Ca0.5Pb0.5ZrO3/KTaO3 interface, strained to Sr0.5Ca0.5Zr0.75Ti0.25O3 (001) by an ML model of a dielectric-dependent hybrid with spin–orbit coupling (remark: this method failed a lab check) → conduction band discontinuity ΔE_c (positive if higher in KTaO3) -1.6 eV
β-Al1.25In0.25Ga0.5O3/β-(Al0.375Ga0.625)2O3 interface, strained to β-Al0.75In0.25GaO3 (010) by an ML model of a dielectric-dependent hybrid with spin–orbit coupling (remark: this method failed a lab check) → conduction band discontinuity ΔE_c (positive if higher in β-Al0.75Ga1.25O3) 0.0 eV
Ca0.5Pb0.5TiO3/K0.5Na0.5TaO3 on KTaO3(001) by an ML model of a dielectric-dependent hybrid with spin–orbit coupling (remark: this method failed a lab check) → conduction band discontinuity ΔE_c (positive if higher in K0.5Na0.5TaO3) 0.2 eV
β-Al0.75Ga1.25O3/β-Al1.25In0.25Ga0.5O3 on β-In0.25Ga1.75O3(−201) by an ML model of a dielectric-dependent hybrid with spin–orbit coupling (remark: this method failed a lab check) → conduction band discontinuity ΔE_c (positive if higher in β-Al1.25In0.25Ga0.5O3) 0.2 eV
β-(In0.125Ga0.875)2O3/β-(Al0.75Ga0.25)2O3 interface, strained to β-Al0.5Ga1.5O3 (001) by an ML model of a dielectric-dependent hybrid with spin–orbit coupling (remark: this method failed a lab check) → conduction band discontinuity ΔE_c (positive if higher in β-Al1.5Ga0.5O3) 1.5 eV
SrSn0.25Ti0.75O3/NaSbO3 on SrTiO3(001) by an ML model of a dielectric-dependent hybrid with spin–orbit coupling (remark: this method failed a lab check) → conduction band discontinuity ΔE_c (positive if higher in NaSbO3) -1.3 eV
BiAl0.75Y0.25O3/KNb0.5Sb0.5O3 interface, strained to BaTiO3 (001) by an ML model of a dielectric-dependent hybrid with spin–orbit coupling (remark: this method failed a lab check) → conduction band discontinuity ΔE_c (positive if higher in KNb0.5Sb0.5O3) 0.5 eV
KTaO3/Ba0.5Pb0.5Sn0.25Ti0.75O3 interface, strained to CaZr0.75Ti0.25O3 (001) by an ML model of a dielectric-dependent hybrid with spin–orbit coupling (remark: this method failed a lab check) → conduction band discontinuity ΔE_c (positive if higher in Ba0.5Pb0.5Sn0.25Ti0.75O3) -0.2 eV
β-Al0.5In0.5GaO3/β-AlIn0.5Ga0.5O3 interface, strained to β-Ga2O3 (010) by an ML model of a dielectric-dependent hybrid with spin–orbit coupling (remark: this method failed a lab check) → conduction band discontinuity ΔE_c (positive if higher in β-AlIn0.5Ga0.5O3) 0.2 eV
BiInO3/CaZrO3 interface, strained to Sr0.5Ca0.5SnO3 (001) by an ML model of a dielectric-dependent hybrid with spin–orbit coupling (remark: this method failed a lab check) → conduction band discontinuity ΔE_c (positive if higher in CaZrO3) 1.4 eV
Sr0.5Pb0.5ZrO3/BaZrO3 on Sr0.5Ca0.5SnO3(001) by an ML model of a dielectric-dependent hybrid with spin–orbit coupling (remark: this method failed a lab check) → conduction band discontinuity ΔE_c (positive if higher in BaZrO3) -0.2 eV
K0.5Na0.5TaO3/Sr0.5Ca0.5SnO3 interface, strained to KTaO3 (001) by an ML model of a dielectric-dependent hybrid with spin–orbit coupling (remark: this method failed a lab check) → conduction band discontinuity ΔE_c (positive if higher in Sr0.5Ca0.5SnO3) 0.3 eV
β-(Al0.375Ga0.625)2O3/β-(In0.25Ga0.75)2O3 interface, strained to β-Al0.25In0.25Ga1.5O3 (010) by an ML model of a dielectric-dependent hybrid with spin–orbit coupling (remark: this method failed a lab check) → conduction band discontinuity ΔE_c (positive if higher in β-In0.5Ga1.5O3) -1.2 eV
β-Ga2O3/β-Al0.5In0.5GaO3 on β-Al1.25In0.5Ga0.25O3(−201) by an ML model of a dielectric-dependent hybrid with spin–orbit coupling (remark: this method failed a lab check) → conduction band discontinuity ΔE_c (positive if higher in β-Al0.5In0.5GaO3) 0.2 eV
LaScO3/LaGa0.75In0.25O3 on PrScO3(001) by an ML model of a dielectric-dependent hybrid with spin–orbit coupling (remark: this method failed a lab check) → conduction band discontinuity ΔE_c (positive if higher in LaGa0.75In0.25O3) -0.9 eV
K0.5Ag0.5TaO3/BaSnO3 interface, strained to SrSnO3 (001) by an ML model of a dielectric-dependent hybrid with spin–orbit coupling (remark: this method failed a lab check) → conduction band discontinuity ΔE_c (positive if higher in BaSnO3) -0.7 eV
Ca0.5Pb0.5Hf0.5Ti0.5O3/LaAl0.5Sc0.5O3 on GdScO3(001) by an ML model of a dielectric-dependent hybrid with spin–orbit coupling (remark: this method failed a lab check) → conduction band discontinuity ΔE_c (positive if higher in LaAl0.5Sc0.5O3) 1.9 eV
β-Al1.5In0.25Ga0.25O3/β-Al1.25Ga0.75O3 on β-Al0.5Ga1.5O3(010) by an ML model of a dielectric-dependent hybrid with spin–orbit coupling (remark: this method failed a lab check) → conduction band discontinuity ΔE_c (positive if higher in β-Al1.25Ga0.75O3) 0.4 eV
KTaO3/SrTi0.75Ge0.25O3 interface, strained to LaAl0.25Sc0.75O3 (001) by an ML model of a dielectric-dependent hybrid with spin–orbit coupling (remark: this method failed a lab check) → conduction band discontinuity ΔE_c (positive if higher in SrTi0.75Ge0.25O3) 0.1 eV
PbHfO3/KTaO3 interface, strained to BiScO3 (001) by an ML model of a dielectric-dependent hybrid with spin–orbit coupling (remark: this method failed a lab check) → conduction band discontinuity ΔE_c (positive if higher in KTaO3) -0.5 eV
Ca0.5Pb0.5SnO3/Ba0.5Ca0.5HfO3 interface, strained to PbTiO3 (001) by an ML model of a dielectric-dependent hybrid with spin–orbit coupling (remark: this method failed a lab check) → conduction band discontinuity ΔE_c (positive if higher in Ba0.5Ca0.5HfO3) 1.3 eV
BiAlO3/PbZr0.25Ge0.75O3 on LSAT(001) by an ML model of a dielectric-dependent hybrid with spin–orbit coupling (remark: this method failed a lab check) → conduction band discontinuity ΔE_c (positive if higher in PbZr0.25Ge0.75O3) 0.6 eV
CaZr0.75Sn0.25O3/PbTiO3 interface, strained to LSAT (001) by an ML model of a dielectric-dependent hybrid with spin–orbit coupling (remark: this method failed a lab check) → conduction band discontinuity ΔE_c (positive if higher in PbTiO3) -2.5 eV
NaSbO3/CaZrO3 interface, strained to SrTiO3 (001) by an ML model of a dielectric-dependent hybrid with spin–orbit coupling (remark: this method failed a lab check) → conduction band discontinuity ΔE_c (positive if higher in CaZrO3) 3.4 eV
YScO3/PbZr0.25Ti0.75O3 on PrScO3(001) by an ML model of a dielectric-dependent hybrid with spin–orbit coupling (remark: this method failed a lab check) → conduction band discontinuity ΔE_c (positive if higher in PbZr0.25Ti0.75O3) -3.0 eV
SrZr0.75Sn0.25O3/CaSnO3 interface, strained to PbSnO3 (001) by an ML model of a dielectric-dependent hybrid with spin–orbit coupling (remark: this method failed a lab check) → conduction band discontinuity ΔE_c (positive if higher in CaSnO3) -1.9 eV
BaZr0.5Sn0.5O3/PbZr0.5Hf0.5O3 interface, strained to PbZrO3 (001) by an ML model of a dielectric-dependent hybrid with spin–orbit coupling (remark: this method failed a lab check) → conduction band discontinuity ΔE_c (positive if higher in PbZr0.5Hf0.5O3) -1.8 eV
PbHf0.25Ti0.75O3/Ba0.5Ca0.5SnO3 interface, strained to SrTiO3 (001) by an ML model of a dielectric-dependent hybrid with spin–orbit coupling (remark: this method failed a lab check) → conduction band discontinuity ΔE_c (positive if higher in Ba0.5Ca0.5SnO3) 0.2 eV
β-Al0.5In0.5GaO3/β-Al1.5In0.25Ga0.25O3 interface, strained to β-Al0.25Ga1.75O3 (010) by an ML model of a dielectric-dependent hybrid with spin–orbit coupling (remark: this method failed a lab check) → conduction band discontinuity ΔE_c (positive if higher in β-Al1.5In0.25Ga0.25O3) 1.1 eV
KNbO3/BaSnO3 on La0.5Bi0.5In0.5Lu0.5O3(001) by an ML model of a dielectric-dependent hybrid with spin–orbit coupling (remark: this method failed a lab check) → conduction band discontinuity ΔE_c (positive if higher in BaSnO3) -0.2 eV
SrHf0.5Sn0.5O3/YScO3 on KTaO3(001) by an ML model of a dielectric-dependent hybrid with spin–orbit coupling (remark: this method failed a lab check) → conduction band discontinuity ΔE_c (positive if higher in YScO3) 0.4 eV
Ba0.5Sr0.5TiO3/KNbO3 on KTaO3(001) by an ML model of a dielectric-dependent hybrid with spin–orbit coupling (remark: this method failed a lab check) → conduction band discontinuity ΔE_c (positive if higher in KNbO3) -0.5 eV